Estimated by a model fitted to DFT

surrogate r²SCAN+rVV10 run on Pm-3m YPt3(110) on I4/mcm KN3(112) (remark: this method failed a lab check: work of separation) finished: work of separation per unit area = 1.07 J/m²